Within ML-r2SCAN meta-GGA, hexagonal Ta₄Ge₃Pd₉ in P-6m2 is found to have a formation energy with SOC of -0.35 eV per atom.
Within ML-r2SCAN+rVV10, Ta3NbSn2O14 in P-43m is found to have a splitting between the lowest and second-lowest conduction bands of 0.03 eV.
Within ML-r2SCAN meta-GGA, tetragonal Nb₅RuPt₄ in P4/mmm is found to have an unscreened Drude ħω_p of 5.77 eV.
triclinic BaAl₂GeS₆ in P1 was studied in ML-HSE06 hybrid DFT, where its predicted minimum direct energy gap equals 3.97 eV.
Within ML-r2SCAN meta-GGA, tetragonal CoAgGe₂ in I4/mmm is found to have a cohesive energy of the solid of 3.60 eV per atom.
orthorhombic CdZn₃O₄ in Pmc2₁ was studied in ML-r2SCANh, where its D_calc equals 6.09 g/cm^3.
Within ML-r2SCAN shifted to the HSE06 gap, monoclinic ScBi₃Ti₃O₁₂ in Pc is found to have an absorption threshold for vertical transitions at α = 1 μm⁻¹ of 4.33 eV.
Within ML-r2SCAN meta-GGA, cubic AlPt₇ in Fm-3m is found to have an RMS Fermi velocity of 4.16 ×10⁵ m/s.